Rough figures, taken from calculations and perturbed at random.

The predicted migration barrier along [0 0 1] for interstitial Co (Coᵢ) diffusion in ZrSiO₄ (#141, zircon-type, charge state +3) (remark: At the highest saddle the closed shell isn't the lowest electronic state; If the spin changes on the way, to 4 unpaired electrons, the barrier in r2SCAN could be as low as 1.07 eV; If the spin changes on the way, to 4 unpaired electrons, the barrier in HSE06 could be as low as 0.86 eV; If the spin changes on the way, to 2 unpaired electrons, the barrier in r2SCAN in the smaller cell could be as low as 1.23 eV), using approximate DFT-r2SCAN, is 2.11 eV.
For P6₃/mmc NiAs (101̄0) with a P6̄m2 ZrTe (101̄0) overlayer, approximate r²SCAN+rVV10 gives the interfacial work of separation as about 0.34 J/m2.
At the approximate DFT-HSE06 level, the segregation energy from bulk GaN for O in place of N at the interface of Al0.25Ga0.75N on GaN(0001) (2.85×10¹⁴ per cm²) is 0.0 eV.
The value we adopt for the approximate r²SCAN+rVV10 with HSE06 band edges CBM of Cu₂HgGeS₄ relative to AlAs of an I4̄2m Cu₂HgGeS₄ (001)/F4̄3m AlAs (100) junction is -1.79 eV.
The E_bind (positive if bound) for Fermi level at the conduction band minimum that approximate DFT-HSE06 assigns to N_O–N_O in ZrHfO₄ (#7, an ordered alloy) is -0.5 eV.
As for vacancy-mediated Mg diffusion on the Ag sublattice in Ag (#225, fcc), the E_form(vacancy) with approximate DFT-r2SCAN comes out at about 0.82 eV.
Approximate r²SCAN+rVV10 with HSE06 band edges predicts the CBM of Ba₂ZnN₂ relative to Zn₂PN₃ for an I4/mmm Ba₂ZnN₂ (110)/Cmc2₁ Zn₂PN₃ (100) junction to be -2.1 eV.
For reference, the approximate r²SCAN+rVV10 with HSE06 band edges n-SBH for a Ta₂Se contact to monolayer MoSi₂N₄ (remark: this method failed a lab check: a barrier's change between two contacts, against spectra) is 0.6 eV.
Evaluating the E(2+/+) - E_VBM for the point defect Vac_Al in rhombohedral perovskite AlLaO₃ (remark: the host may rearrange around v_Al(+2); the host may rearrange around v_Al(+1); a lower state of v_Al(+2) may be missing) with approximate DFT-HSE06 gives about -0.14 eV.
